compound	symmetry	method	remark	highest-frequency Γ mode without LO–TO splitting [cm-1]
Sn$_3$Ge$_5$Si$_2$O$_{20}$	No. 35	ML-r2SCAN+rVV10	without LO-TO splitting	889
AgInTeSe	No. 24	ML-r2SCAN+rVV10	without LO-TO splitting	198
Cd(BF$_4$)$_2$	No. 164	ML-r2SCAN+rVV10	without LO-TO splitting	1218
NaFe$_2$F$_6$	No. 102	ML-r2SCAN+U	without LO-TO splitting	551
Mg3(TeO3)2Br2	C2/m	ML-r2SCAN+rVV10	without LO-TO splitting	826
SrMn3(PO4)3	Imma	ML-r2SCAN+U	without LO-TO splitting	1131
FeGa5	I4/mcm	ML-r2SCAN meta-GGA	without LO-TO splitting	303
BaCdSb$_4$F$_{24}$	No. 146	ML-r2SCAN+U+rVV10	without LO-TO splitting	693
MgZrSnO$_4$	No. 2	ML-PBE0	without LO-TO splitting	715
Ca$_2$SnI$_3$	No. 10	ML-r2SCAN+rVV10	without LO-TO splitting	208
CaCdSnO$_4$	No. 160	ML-r2SCAN meta-GGA	without LO-TO splitting	633
Zn$_2$Sn$_2$SbN$_3$	No. 5	ML-r2SCAN+rVV10	without LO-TO splitting	596